Q: What does ML-DFT (r2SCAN) give for Ba$_6$Zn$_6$In$_2$NiP (space group P3m1, trigonal)?
A: The ρλ product along the least favorable axis is 86 ×10⁻¹⁶ Ω m².

Task: estimate the ML-DFT (r2SCAN) result for YMg$_2$Cu$_4$ (space group I4/mmm, tetragonal).
Answer: ρλ product along the least favorable axis 12 ×10⁻¹⁶ Ω m²

Q: What does ML-DFT (r2SCAN) give for Mg$_2$BiTe (space group Cmm2, orthorhombic)?
A: The ρλ product along the least favorable axis is 293 ×10⁻¹⁶ Ω m².

Task: estimate the ML-DFT (r2SCAN) result for Sr3Ag2Rh9 (space group Immm).
Answer: ρλ product along the least favorable axis 30 ×10⁻¹⁶ Ω m²

Q: What does ML-DFT (r2SCAN) give for SrMgZn$_5$ (space group Pnma, orthorhombic)?
A: The ρλ product along the least favorable axis is 30 ×10⁻¹⁶ Ω m².

Q: What does ML-r2SCAN+rVV10 give for TiPtS5 (space group Cmcm)?
A: The ρλ product along the least favorable axis is 601 ×10⁻¹⁶ Ω m².

Task: estimate the ML-DFT (r2SCAN) result for GdCo$_2$Ni$_2$B (space group Cmm2, orthorhombic).
Answer: ρλ product along the least favorable axis 28 ×10⁻¹⁶ Ω m²

Q: What does ML-DFT (r2SCAN) give for La$_3$MgAl$_2$ (space group P$\bar{3}$m1, trigonal)?
A: The ρλ product along the least favorable axis is 40 ×10⁻¹⁶ Ω m².

Q: What does ML-DFT (r2SCAN) give for Zr$_3$Al$_{15}$Cu$_2$Pd$_6$Au$_4$ (space group P3m1, trigonal)?
A: The ρλ product along the least favorable axis is 57 ×10⁻¹⁶ Ω m².

Task: estimate the ML-DFT (r2SCAN) result for Ba$_2$PbIn$_3$Sn$_4$ (space group P$\bar{4}$m2, tetragonal).
Answer: ρλ product along the least favorable axis 150 ×10⁻¹⁶ Ω m²

Task: estimate the ML-DFT (r2SCAN) result for La2Al2Ni7Ge2 (space group P42/m).
Answer: ρλ product along the least favorable axis 21 ×10⁻¹⁶ Ω m²

Q: What does ML-DFT (r2SCAN) give for Au$_2$AgGa (space group I$\bar{4}$, tetragonal)?
A: The ρλ product along the least favorable axis is 16 ×10⁻¹⁶ Ω m².